Estimates for ideal, clean interfaces

orthorhombic NbB(010)/orthorhombic ScGe(111)
functional: ML-estimated r2SCAN+rVV10
work of separation: 3.32 J/m²

4H SiC(0001)B on Cmcm KCuO2(110)
functional: ML-estimated r2SCAN+rVV10
work of separation: 1.69 J/m²

Sb(0001) on TiO2(001) (anatase structure)
functional: ML-estimated r2SCAN+rVV10
remark: this method failed a lab check: a work of adhesion's change between two substrates
work of separation: 0.33 J/m²

hexagonal MoS2(0001)/monoclinic SrGa4O7(001)
functional: ML-estimated r2SCAN+rVV10
work of separation: 0.3 J/m²

hexagonal Ru(10-11)/cubic YN(100)
functional: ML-estimated r2SCAN+rVV10
remark: this method failed a lab check: work of separation
work of separation: 2.11 J/m²

P4/mmm TiAl(110) on P4/mbm Ta3B2(100)
functional: ML-estimated r2SCAN+rVV10
work of separation: 4.03 J/m²

fcc Pt(110)/rhombohedral LaAlO3(01-12)
functional: ML-estimated r2SCAN+rVV10
remark: this method failed a lab check: work of separation
work of separation: 1.93 J/m²

Y(0001)/BaO-ended BaZrO3(001) stack
functional: ML-estimated r2SCAN+rVV10
remark: this method failed a lab check: a work of adhesion's change between two substrates
work of separation: 1.3 J/m²

monoclinic ZnV2O6(001)/orthorhombic KO(111)
functional: ML-estimated r2SCAN+rVV10
work of separation: 0.33 J/m²

P63/mmc Ti3AlC2(0001) on C2/c SrAl4O7(100)
functional: ML-estimated r2SCAN+rVV10
remark: this method failed a lab check: work of separation
work of separation: 2.1 J/m²

orthorhombic Ti9Se2(010)/hexagonal Be(0001)
functional: ML-estimated r2SCAN+rVV10
work of separation: 2.15 J/m²

orthorhombic AuSn4(010)/tetragonal PaAs2(001)
functional: ML-estimated r2SCAN+rVV10
work of separation: 0.96 J/m²

C15 MgCu2(110)/trigonal CaZn2As2(10-11)
functional: ML-estimated r2SCAN+rVV10
remark: this method failed a lab check: work of separation
work of separation: 1.58 J/m²

cubic ScPt(110)/fluorite-type PtIn2(111)
functional: ML-estimated r2SCAN+rVV10
work of separation: 1.86 J/m²

hexagonal CrSb(10-10)/hexagonal Ta4AlC3(0001)
functional: ML-estimated r2SCAN+rVV10
work of separation: 3.11 J/m²

orthorhombic GeF2(011)/rhombohedral RbNdS2(10-14)
functional: ML-estimated r2SCAN+rVV10
work of separation: 0.86 J/m²

cubic NiAl(110)/monoclinic VS4(010)
functional: ML-estimated r2SCAN+rVV10
remark: this method failed a lab check: work of separation
work of separation: 0.96 J/m²

Ca(111) on NiSi(210) (MnP structure)
functional: ML-estimated r2SCAN+rVV10
remark: this method has passed no lab check, and failed one on pairs that react
work of separation: 2.6 J/m²

Pt(001)/Ru-ended RuSi(111) stack
functional: ML-estimated r2SCAN+rVV10
remark: this method has passed no lab check, and failed one on pairs that react
work of separation: 4 J/m²

fluorite-type NiSi2(110)/orthorhombic HfSi(001)
functional: ML-estimated r2SCAN+rVV10
work of separation: 2.21 J/m²

R-3m Bi(01-12) on Pnma SrZnO2(101)
functional: ML-estimated r2SCAN+rVV10
remark: this method failed a lab check: work of separation
work of separation: 0.67 J/m²

trigonal Sc2C(0001)/rhombohedral CaSnF6(01-12)
functional: ML-estimated r2SCAN+rVV10
remark: this method failed a lab check: work of separation
work of separation: 4.59 J/m²

tetragonal Ca2ZnN2(001)/orthorhombic PdS2(001)
functional: ML-estimated r2SCAN+rVV10
work of separation: 0.72 J/m²

P63/mmc Be(10-10) on Fm-3m Rb2PtCl6(100)
functional: ML-estimated r2SCAN+rVV10
remark: this method failed a lab check: work of separation
work of separation: 0.37 J/m²